crystal; symmetry; case; functional; remark; result
monoclinic Cu2MgSiTeSe3; Cm, no. 8; Cu monovacancy; ML-r²SCAN with HSE06 band edges; further charges may be stable; E_CBM - E(0/−1) 1.72 eV
Sr2SBr2; R-3m; -; ML-r²SCAN+rVV10; -; in-plane (ab) electron effective mass 0.51 m0